Surrogate-model predictions

zinc-blende BN, complex formed by a P dopant on a B site and a Cl interstitial defect
functional: ML-HSE06
pairing energy (positive if bound) for neutral defects: 2.11 eV

θ-Al2O3 (C2/m, #12), migration of the As_O–Vac_O pair, q = +1
functional: ML-estimated r2SCAN
migration barrier: 3.33 eV

zinc-blende CdTe (F-43m, #216), migration of the S interstitial, q = +2
functional: ML-HSE06
migration barrier: 0.8 eV

ZrSiO4 (I41/amd), Ga on Si's site next to Y on Zr's site
functional: surrogate HSE06
pairing energy (positive if bound) for neutral defects: 0.41 eV

cubic Sc2O3 (Ia-3, #206), complex formed by a C dopant on a Sc site and a Fe interstitial defect
functional: ML-predicted HSE06
pairing energy (positive if bound) for neutral defects: 2.81 eV

GeO2 (P3121), Mo migration by the interstitial mechanism, α-quartz, charge +1
functional: ML-HSE06
migration barrier: 1.04 eV

diamond-cubic C (Fd-3m, #227), migration of the Sb interstitial, q = +1
functional: estimated r2SCAN
migration barrier: 5.84 eV

alpha-quartz SiO2, complex formed by a C dopant on a Si site and a Zn dopant on a Si site
functional: ML-predicted HSE06
pairing energy (positive if bound) for C_Si[+1] + Zn_Si[0] → (C_Si–Zn_Si)[+1]: 1.33 eV

SiC (P63mc), Sr migration by the interstitial mechanism, 4H, charge +2
functional: ML-estimated HSE06
migration barrier: 2.49 eV

orthorhombic YF3 (Pnma, #62), migration of the Te interstitial, q = -2
functional: ML-predicted HSE06
migration barrier: 1.01 eV

β-Si3N4, complex formed by a Mg dopant on a Si site and a Fe interstitial defect
functional: ML-HSE06
pairing energy (positive if bound) for Mg_Si[-2] + Fe_i[+1] → (Mg_Si–Fe_i)[-1]: 1.85 eV

baddeleyite (ZrO2), complex formed by a Re dopant on a Zr site and a W dopant on a Zr site
functional: ML-predicted HSE06
remark: shallow levels aren't counted
(+3/+2) level relative to the valence band maximum: 2.8 eV

ordered Hf0.5Zr0.5O2 (Pc, #7), complex formed by a Se dopant on an O site and a Cu interstitial defect, chemically ordered alloy
functional: ML-predicted HSE06
pairing energy (positive if bound) for Fermi level at the host's own trapped hole's level: -2.1 eV

zincite (ZnO), complex formed by an In dopant on a Zn site and interstitial Zn
functional: surrogate HSE06
pairing energy (positive if bound) for In_Zn[+1] + Zn_i[+2] + 2 e⁻ → (In_Zn–Zn_i)[+1]: -0.5 eV

diamond cubic Si (Fd-3m, #227), complex formed by a C interstitial defect and a Co interstitial defect
functional: ML-HSE06
remark: shallow levels aren't counted
(+1/0) level relative to the valence band maximum: 0.53 eV

InGaZnO4 (P2/m, #10), complex formed by a N dopant on an O site and a Ta dopant on a Ga site, chemically ordered alloy
functional: ML-HSE06
pairing energy (positive if bound) for Fermi energy at mid-gap: 0.54 eV

rock-salt MgO, complex formed by a F dopant on an O site and a Fe interstitial defect
functional: ML-estimated HSE06
pairing energy (positive if bound) for F_O[+1] + Fe_i[0] → (F_O–Fe_i)[+1]: 0.36 eV

zinc-blende GaP (F-43m), Be on Ga's site next to Sb on Ga's site
functional: estimated HSE06
pairing energy (positive if bound) for neutral defects: 1.1 eV

bixbyite In2O3 (Ia-3, #206), migration of the C interstitial, q = +4
functional: surrogate HSE06
migration barrier: 1.75 eV

zinc-blende GaSb (F-43m, #216), migration of the Co interstitial, q = +3
functional: surrogate r2SCAN
migration barrier: 0.88 eV

β-Ga2O3, complex formed by an Al dopant on a Ga site and a Ga-on-O antisite defect
functional: ML-HSE06
remark: shallow levels aren't counted
(+1/0) level relative to the valence band maximum: 3.15 eV

zinc-blende ZnS (F-43m, #216), migration of the Sb interstitial, q = +1
functional: ML-predicted HSE06
migration barrier: 0.72 eV

hexagonal GaN, complex formed by a S dopant on a N site and a Ta dopant on a Ga site
functional: ML-predicted HSE06
remark: shallow levels aren't counted
(+3/+2) level relative to the valence band maximum: 1.77 eV

cubic Y2O3 (Ia-3), Mg on Y's site next to interstitial Cu
functional: ML-HSE06
remark: shallow levels aren't counted
(+2/+1) level relative to the valence band maximum: 0.79 eV